Machine-learning estimates, not calculations

According to surrogate r2SCAN+rVV10, ScTaO₄(110) grown on LiOH(001) has a work of separation of 0.55 J/m².

According to surrogate r2SCAN+rVV10, rhombohedral GeTe(112̄0) grown on K₂Se₃(100) has a work of separation of 0.54 J/m².

According to surrogate r2SCAN+rVV10, MgBr₂(0001) grown on CaWO₄(112) has a work of separation of 0.23 J/m².

At the surrogate r2SCAN+rVV10 level, P-4m2 HgCdTe2(001) [zincblende (100)] on P63/m LaBr3(11-20) shows a work of separation of 0.21 J/m².

At the surrogate r2SCAN+rVV10 level, Fd-3m LiGa(110) on Im-3m V(110) shows a work of separation of 3.39 J/m².

According to surrogate r2SCAN+rVV10, Ce(001) bonded to YB₆(111) (remark: this method has passed no lab check, and failed one on pairs that react) has a work of separation of 2.36 J/m².

At the surrogate r2SCAN+rVV10 level, Pm-3m Pd3Sn(111) on P4/nmm BiOI(001) (remark: this method failed a lab check: work of separation) shows a work of separation of 0.51 J/m².

At the surrogate r2SCAN+rVV10 level, Na₃OCl(100) grown on K₂UO₄(001) shows a work of separation of 0.69 J/m².

At the surrogate r2SCAN+rVV10 level, Ti(0001) bonded to SnO₂(101) (remark: this method failed a lab check: a work of adhesion's change between two substrates) shows a work of separation of 7.14 J/m².

According to surrogate r2SCAN+rVV10, SrHg(100) grown on Ni₃Sn₄(100) has a work of separation of 2.05 J/m².

At the surrogate r2SCAN+rVV10 level, Ru(101̄0) grown on YPt₂(110) shows a work of separation of 3.96 J/m².

According to surrogate r2SCAN+rVV10, Ag(001) bonded to TaB(111) (remark: this method has passed no lab check, and failed one on pairs that react) has a work of separation of 2.71 J/m².

At the surrogate r2SCAN+rVV10 level, Pm-3m RbAu(110) on F-43m InP(110) shows a work of separation of 0.72 J/m².

According to surrogate r2SCAN+rVV10, LaPb₃(100) grown on SiS₂(110) (remark: this method failed a lab check: work of separation) has a work of separation of 0.46 J/m².

According to surrogate r2SCAN+rVV10, tetragonal YSi₂(001) grown on Y₂C₃(110) has a work of separation of 2.05 J/m².

At the surrogate r2SCAN+rVV10 level, TiB(001) grown on RuP₂(101) (remark: this method failed a lab check: work of separation) shows a work of separation of 4.47 J/m².

According to surrogate r2SCAN+rVV10, RuO₂(110) grown on PdSb₂(110) has a work of separation of 1.63 J/m².

According to surrogate r2SCAN+rVV10, NiSi₂(111) grown on cubic C(111) (remark: this method failed a lab check: work of separation) has a work of separation of 4.03 J/m².

At the surrogate r2SCAN+rVV10 level, I4/mcm Nb5Si3(100) on Fm-3m Au(111) shows a work of separation of 3.48 J/m².

According to surrogate r2SCAN+rVV10, Cs(110) grown on hexagonal GaN(112̄0) (remark: this method failed a lab check: work of separation) has a work of separation of 0.76 J/m².

According to surrogate r2SCAN+rVV10, Ti₂O₃(0001) grown on LaNi₂(111) has a work of separation of 3.01 J/m².

According to surrogate r2SCAN+rVV10, Pt(111) grown on Sc₂Te₃(001) (remark: this method failed a lab check: work of separation) has a work of separation of 1.69 J/m².

At the surrogate r2SCAN+rVV10 level, Nb₆C₅(111̄) grown on Er(0001) shows a work of separation of 3.66 J/m².

According to surrogate r2SCAN+rVV10, Tm(0001) grown on BaCl₂(001) (remark: this method failed a lab check: work of separation) has a work of separation of 0.83 J/m².

At the surrogate r2SCAN+rVV10 level, Cu₆Sn₅(110) grown on Sr₂Si(001) (remark: this method failed a lab check: work of separation) shows a work of separation of 1.61 J/m².

According to surrogate r2SCAN+rVV10, P63/mmc Zr(10-11) on P63/mmc TaS2(0001) has a work of separation of 3.99 J/m².

At the surrogate r2SCAN+rVV10 level, Nb₂C(100) grown on Sr₂Si(100) (remark: this method failed a lab check: work of separation) shows a work of separation of 1.94 J/m².

According to surrogate r2SCAN+rVV10, Bi₂Te₃(0001) grown on Si(110) has a work of separation of 0.77 J/m².

At the surrogate r2SCAN+rVV10 level, Fm-3m LiI(111) on R-3m KSmS2(10-11) shows a work of separation of 0.53 J/m².

According to surrogate r2SCAN+rVV10, Mo(100) grown on MgI₂(0001) (remark: this method failed a lab check: work of separation) has a work of separation of 0.51 J/m².

According to surrogate r2SCAN+rVV10, AgBr(100) grown on SrGa₄O₇(110) has a work of separation of 0.79 J/m².

At the surrogate r2SCAN+rVV10 level, ZrSi₂(010) grown on ZnSiO₃(110) (remark: this method failed a lab check: work of separation) shows a work of separation of 1.96 J/m².